# Machine-learning estimates for known or invented materials (not first-principles results)

[ML-r2SCAN on a learned potential's paths] Nb2C (P-3m1), Nb migration by the vacancy mechanism, path: the easiest: migration barrier = 2.55 eV
[ML-r2SCAN+rVV10 on a learned potential's paths] Ba6RhN2 (C2/m), Rh migration by the vacancy mechanism, path: the easiest: migration barrier = 1.16 eV
[ML-r2SCAN on a learned potential's paths] rhombohedral KLu₂Te₄ (R3̄m, no. 166), potassium vacancy (V_K) diffusion, path: the easiest: migration barrier = 0.79 eV
[ML-r2SCAN+rVV10 on a learned potential's paths] orthorhombic BaCuScS₂Se (Cmcm, no. 63), copper vacancy (V_Cu) diffusion, ion charge: 1, path: the easiest: migration barrier = 1.41 eV
[ML-r2SCAN on a learned potential's paths] rhombohedral Ba₃Rh₂O₉ (R3̄c, no. 167), interstitial oxygen (Oᵢ) diffusion, ion charge: 2, path: the easiest: migration barrier = 0.85 eV
[ML-r2SCAN on a learned potential's paths] Mn3Ir (Pm-3m), Mn migration by the vacancy mechanism, path: the easiest: migration barrier = 0.93 eV
[ML-r2SCAN on a learned potential's paths] Y6MoO12 (R-3), Y migration by the vacancy mechanism, charge: 3, path: the easiest: migration barrier = 2.51 eV
[ML-r2SCAN on a learned potential's paths] GdTaO4 (C2/c), O migration by the vacancy mechanism, charge: -2, path: the easiest: migration barrier = 0.69 eV
[ML-r2SCAN on a learned potential's paths] Ti4Ni2P3 (P-3), Ti migration by the vacancy mechanism, path: the easiest: migration barrier = 2.27 eV
[ML-HSE06 on a learned potential's paths] TiPbO4 (I-4m2), Ti migration by the interstitial mechanism, charge: 4, path: the easiest: migration barrier = 1.66 eV
[ML-HSE06 on a learned potential's paths] rhombohedral In₃GaTeSe₃ (R3m, no. 160), indium vacancy (V_In) diffusion, ion charge: 1, path: the easiest: migration barrier = 0.96 eV
[ML-r2SCAN on a learned potential's paths] orthorhombic carbon dioxide (Pca2₁, no. 29), oxygen vacancy (V_O) diffusion, ion charge: -2, path: the easiest: migration barrier = 0.60 eV
[ML-r2SCAN on a learned potential's paths] La2Ti2O7 (P21/c), La migration by the vacancy mechanism, charge: 3, path: the easiest: migration barrier = 2.02 eV
[ML-r2SCAN+rVV10 on a learned potential's paths] orthorhombic Y₃GaS₂ (Immm, no. 71), sulfur vacancy (V_S) diffusion, path: the easiest: migration barrier = 2.63 eV
[ML-r2SCAN on a learned potential's paths] tetragonal Ca₃Ge₂O₇ (I4/mmm, no. 139), calcium vacancy (V_Ca) diffusion, ion charge: 2, path: the easiest: migration barrier = 1.41 eV
[ML-r2SCAN on a learned potential's paths] Cu2ZnGeS4 (I-4), Cu migration by the vacancy mechanism, charge: 1, path: the easiest: migration barrier = 1.03 eV
[ML-r2SCAN on a learned potential's paths] hexagonal Al₄N₅ (P6₃mc, no. 186), nitrogen vacancy (V_N) diffusion, path: the easiest: migration barrier = 1.47 eV
[ML-HSE06 on a learned potential's paths] monoclinic AlV₃O₉ (P2₁/m, no. 11), interstitial aluminum (Alᵢ) diffusion, ion charge: 3, path: the easiest: migration barrier = 1.45 eV
[ML-r2SCAN on a learned potential's paths] orthorhombic Pd₂Ge (Pnnm, no. 58), interstitial palladium (Pdᵢ) diffusion, path: the easiest: migration barrier = 0.41 eV
[ML-HSE06 on a learned potential's paths] GaAgHg6Se5 (P4), Ag migration by the interstitial mechanism, charge: 1, path: the easiest: migration barrier = 0.26 eV
[ML-r2SCAN on a learned potential's paths] hexagonal NbIn₇ (P6̄m2, no. 187), indium vacancy (V_In) diffusion, path: the easiest: migration barrier = 0.36 eV
[ML-HSE06 on a learned potential's paths] tetragonal Si₁₁As₄ (P4̄m2, no. 115), silicon vacancy (V_Si) diffusion, ion charge: 2, path: the easiest: migration barrier = 0.57 eV
[ML-r2SCAN on a learned potential's paths] CdSiO3 (Pnma), O migration by the vacancy mechanism, charge: -2, path: the easiest: migration barrier = 0.87 eV
[ML-r2SCAN+rVV10 on a learned potential's paths] Mg2Cd3SeS4 (I-4m2), Cd migration by the vacancy mechanism, charge: 2, path: the easiest: migration barrier = 0.81 eV
[ML-HSE06 on a learned potential's paths] anti-K2NiF4-type Ba₄Bi₂O, barium vacancy (V_Ba) diffusion, ion charge: 2, path: the easiest: migration barrier = 0.75 eV
[ML-HSE06 on a learned potential's paths] Cd8Se7S (F-43m), Cd migration by the interstitial mechanism, charge: 2, path: the easiest: migration barrier = 0.61 eV
[ML-r2SCAN on a learned potential's paths] rhombohedral YScIr₃Al (R3m, no. 160), aluminum vacancy (V_Al) diffusion, path: the easiest: migration barrier = 1.86 eV
[ML-r2SCAN on a learned potential's paths] monoclinic Pd₃Ge (P2/m, no. 10), palladium vacancy (V_Pd) diffusion, path: the easiest: migration barrier = 0.84 eV
[ML-r2SCAN on a learned potential's paths] Ba2Ca3Si5Te5O30 (P312), O migration by the vacancy mechanism, charge: -2, path: the easiest: migration barrier = 1.09 eV
[ML-HSE06 on a learned potential's paths] monoclinic tritin tetroxide (P2₁/c, no. 14), oxygen vacancy (V_O) diffusion, ion charge: -2, path: the easiest: migration barrier = 0.78 eV
[ML-r2SCAN on a learned potential's paths] orthorhombic lithium metathiogermanate (Cmc2₁, no. 36), interstitial lithium (Liᵢ) diffusion, ion charge: 1, path: the easiest: migration barrier = 0.30 eV
[ML-HSE06 on a learned potential's paths] RuMoSe4 (P-6m2), Se migration by the interstitial mechanism, path: the easiest: migration barrier = 0.41 eV